Estimated by a model fitted to DFT

Crystal	Functional	Remark	W_sep [J m-2]
I-42m Cu2CdSiTe4(001) on Pn-3m Cu2O(110)	ML-predicted r2SCAN+rVV10	-	1.24
Ag(111)–Ti-terminated Ti2GaC(0001) (211 MAX type) interface	ML-predicted r2SCAN+rVV10	this method has passed no lab check, and failed one on pairs that react	3.32
trigonal Co2AlSi2(0001) with a hexagonal Ru(0001) overlayer	ML-predicted r2SCAN+rVV10	-	4.35
tetragonal CuAlS2(110) with a cubic HoTl(110) overlayer	ML-predicted r2SCAN+rVV10	this method failed a lab check: work of separation	1.64
I-42m V3S(110) on Pn-3m Ag2O(100)	ML-predicted r2SCAN+rVV10	this method failed a lab check: work of separation	3.76
trigonal CaO2H2(0001) with a hexagonal Pr(0001) overlayer	ML-predicted r2SCAN+rVV10	this method failed a lab check: work of separation	0.77
cubic Co2MnSi(110) with an orthorhombic YSi(010) overlayer	ML-predicted r2SCAN+rVV10	-	2.62
P-3m1 TiSe2(0001) on P-62m CaAgAs(10-10)	ML-predicted r2SCAN+rVV10	this method failed a lab check: work of separation	0.86
I-42d AgGaS2(101) on Cmc21 Sr2Nb2O7(010)	ML-predicted r2SCAN+rVV10	-	0.47
Li(110) on LiF(110) (rock salt structure)	ML-predicted r2SCAN+rVV10	this method failed a lab check: a work of adhesion's change between two substrates	0.8
F-43m ZnTe(110) on R-3m CaCN2(01-12)	ML-predicted r2SCAN+rVV10	-	0.33
Co2Si-type Ni2Ge(001) with a cementite-type Cr3C(011) overlayer	ML-predicted r2SCAN+rVV10	-	5.16
stannite-type Cu2CdSnTe4(101) with a trigonal TiSe2(0001) overlayer	ML-predicted r2SCAN+rVV10	this method failed a lab check: work of separation	0.27
V(110)–Pd2Si(11−21) (Fe2P type) interface	ML-predicted r2SCAN+rVV10	this method has passed no lab check, and failed one on pairs that react	4.27
Na(110)–Nb-terminated Nb2AlC(0001) (211 MAX type) interface	ML-predicted r2SCAN+rVV10	this method has passed no lab check, and failed one on pairs that react	1.46
Cmc21 WP2(021) on P63/mmc Mg(10-10)	ML-predicted r2SCAN+rVV10	-	1.81
cubic AgBr(100) with a CrSi2-type NbGe2(10-10) overlayer	ML-predicted r2SCAN+rVV10	this method failed a lab check: work of separation	1.34
t-ZrO2(001) with a hexagonal Mg(10-10) overlayer	ML-predicted r2SCAN+rVV10	this method failed a lab check: work of separation	1.08
anosovite-type Ta3N5(001) with a hexagonal TiB2(0001) overlayer	ML-predicted r2SCAN+rVV10	this method failed a lab check: work of separation	4.79
tetragonal Nb3B2(111) with a tetragonal CuAl2(110) overlayer	ML-predicted r2SCAN+rVV10	-	3.86
orthorhombic Pd3Te2(010) with a tetragonal TaAs(001) overlayer	ML-predicted r2SCAN+rVV10	-	1.45
Ta(110)–TaN(110) (rock salt structure) interface	ML-predicted r2SCAN+rVV10	this method has passed no lab check, and failed one on pairs that react	4.33
trigonal MgI2(0001) with an orthorhombic V3B4(110) overlayer	ML-predicted r2SCAN+rVV10	this method failed a lab check: work of separation	0.32
CoAl(110)–SrVO3(110) (cubic perovskite type) interface	ML-predicted r2SCAN+rVV10	this method has passed no lab check, and failed one on pairs that react	1.4